| Compound | Space group | System | Theory | Remark | Result |
|---|---|---|---|---|---|
| amorphous Li41La33Al26 oxide | - | - | ML-r2SCAN+rVV10 | a learned potential made the glass | formation energy E_f -3.13 eV atom⁻¹ |
| a-Nb0.42Hf0.33La0.19Ti0.06O2.12 | - | - | ML-DFT (r2SCAN) | a learned potential made the glass | εs 21.8 |
| La2Tc3BTe3O24 | C2221 | - | ML-r2SCAN+rVV10 | - | me* 8.0 m₀ |
| MoBr3Cl | P-1 | - | ML-r2SCAN+U+rVV10 | - | hole effective mass mp* 3.9 m₀ |
| HfZnSr2Se5(130) surface | No. 36 | - | ML-DFT (r2SCAN) | - | surface energy 0.50 J/m2 |
| PtY2As2 | No. 194 | - | ML-DFT (r2SCAN) | - | plasma frequency ωp 2.36 eV |
| PdHf3C4 | No. 221 | - | ML-r2SCAN+rVV10 | - | estimated bandgap energy 0.00 eV |
| amorphous Ge40Sb7S53 | - | - | ML-r2SCAN+D3 | a learned potential made the glass | energy of formation -0.18 eV atom⁻¹ |
| Y3Sb2As | No. 164 | - | ML-r2SCAN+rVV10 | - | shear modulus 45.8 GPa |
| RaSeO3 | No. 11 | - | ML-r2SCAN+U and HSE06 | - | static relative permittivity 10.3 |
| tetragonal magnesium manganite | - | Mg/Mn site exchange, charge: 0 | ML-r2SCAN+U | - | E_f (close antisite pair) 0.71 eV |
| PdSn3/ZnO(000-1) | - | - | ML-r2SCAN with HSE06 band edges | this method failed a lab check | Ec − EF at the interface 0.27 eV |
| Zn in Rh at 800 K | - | - | ML-DFT (r2SCAN) | - | Gibbs energy of GB segregation -0.24 eV |
| a-Si0.63B0.25Al0.12O1.81 | - | - | ML-r2SCAN+rVV10 | a learned potential made the glass | mass density 2.16 g/cm^3 |
| a-Hf0.8Si0.2O1.71N0.19/Ge heterojunction | - | - | ML-r2SCAN with hybrid band edges | a learned potential made the glass; this method failed a lab check | conduction band lineup (Hf0.8Si0.2O1.71N0.19 measured from Ge) 2.67 eV |
| Ga4ZnCdS8 | No. 81 | - | ML-DFT (r2SCAN) | - | hole effective mass mp* 1.52 m₀ |
| Rh5Fe3 | No. 65 | - | ML-DFT (r2SCAN) | - | resistivity ρ at 300 K 16.9 μΩ cm |
| Co(0001)/tetragonal zirconia-type HfO2(001) | - | - | ML-r2SCAN+rVV10 with HSE06 band edges | - | Ec − EF at the interface 1.94 eV |
| RaKO3 | No. 221 | - | ML-r2SCAN, quasi-harmonic to first order | - | r2SCAN-calculated average linear thermal expansivity at T = 300 K 26.1 ×10⁻⁶ K⁻¹ |
| Pd(111)/Ti2N(110) | - | - | ML-r2SCAN+rVV10 | this method failed a lab check | ideal work of separation (W_sep) 4.38 J/m2 |
| Bi2SeS2 | No. 160 | - | ML-DFT (r2SCAN) | - | bulk modulus B 25.5 GPa |
| Sr11GeV24O72 | No. 6 | Zn-for-Ge substitution | ML-hybrid DFT (HSE06) | further charges may be stable | charge-state transition level (0/-1) referenced to the VBM 1.25 eV |
| ThOsTa2O3 | Cmme | (201) surface | ML-r2SCAN+rVV10 | - | work function Φ 3.62 eV |
| a-Ge0.37Si0.28Te0.35 | - | - | ML-r2SCAN+D3 | a learned potential made the glass | energy of formation 0.06 eV atom⁻¹ |
| Al4Cu3SmO12 | No. 204 | - | ML-r2SCAN+U | - | me* 10.0 m₀ |
| tetragonal MnO2(100) on cubic ScN(100) | - | - | ML-r2SCAN+rVV10 with HSE06 band edges | - | valence band lineup (MnO2 measured from ScN) -1.38 eV |
| Y4AsTe3 | No. 13 | - | ML-DFT (r2SCAN) | - | bulk modulus B 66 GPa |
| half-Heusler NbFeSb(110) on tetragonal Sr2ZnN2(001) | - | - | ML-r2SCAN+rVV10 with HSE06 band edges | - | valence band lineup (NbFeSb measured from Sr2ZnN2) 0.26 eV |
| Ag2ZrS3 | C2/m | neutral S vacancy, S-rich | ML-DFT (r2SCAN) | - | E_form 2.02 eV |
| Nb3TeICl6 | No. 156 | - | ML-r2SCAN+rVV10 | - | ΔEf -1.40 eV atom⁻¹ |
| HfHg2O4 | No. 139 | - | ML-DFT (r2SCAN) | - | hole effective mass mp* 1.45 m₀ |
| beryllium chromite | No. 14 | - | ML-r2SCANh | - | static relative permittivity 9.6 |